Estimates, from a fitted model

# ML-estimated energy gap [eV]; ML-estimated Debye θ [K]
Gd0.1Ga1.9O3, 5.04, 540
La0.91Nd0.09VO3, 1.08, 460
CoInO3, 1.48, 470
YNaK2Br6, 5.16, 160
R-3m P2S2Se0.8O0.2, 2.53, 200
Pm-3m RbAu0.8Ag0.2, 1.71, 130
Hg0.9Pb0.1Cl2, 3.92, 120
Cu0.5GePb1.75S3Se, 1.34, 200
NdCu0.04Co0.96O2, 1.32, 360
Li0.4Na0.6Br, 6.94, 230
Pmn2_1 MoMg3As4, 1.15, 270
Zn0.53Be0.47Se, 3.75, 340
CsNdCd0.7Sn0.3Te3, 1.53, 140
Zn2GaAlO5, 4.30, 530
CuIn2K6Te2O13, 2.62, 360
Sr0.4Ba1.6NiWO6, 3.16, 400